# Learned estimates of DFT results for known or invented materials (not calculations)

crystal; space group; system; functional; remark; result
CuMgF5; C2/c; Cu–Mg antisite pair, charge: 0; ML-DFT-r2SCAN; -; energy to exchange two nearby atoms 0.85 eV
amorphous Si0.42Y0.32Sc0.26O1.71; -; -; ML-DFT-r2SCAN; a learned potential made the glass; formation energy -3.41 eV/atom
H5C6N3O; P63/mcm; -; ML-DFT-HSE06; -; estimated band gap 3.95 eV
amorphous Si67B22Al11 oxide; -; -; ML-r2SCAN with HSE06's shift; "a learned potential made the glass; this method failed a lab check"; estimated Tauc gap 7.65 eV
stack of two Ta2NiTe6 monolayers; -; -; ML-r2SCAN+rVV10; this method failed a lab check; work of separation 0.350 J/m²
V2Fe7Po14O40; C2/c; -; ML-r2SCAN+U; -; formation energy -1.39 eV per atom
Na2TlAlSe4; I-4; -; ML-r2SCAN+rVV10; -; estimated band gap 1.67 eV
CaReCo; Imma; (301) surface; ML-DFT-r2SCAN; -; work function 3.05 eV